Properties predicted by machine learning for known or invented materials

[ML-r2SCAN+rVV10] fcc gold (111) on sulvanite-type copper vanadium selenide (110): shortest nearest-neighbour distance across the interface = 2.51 Å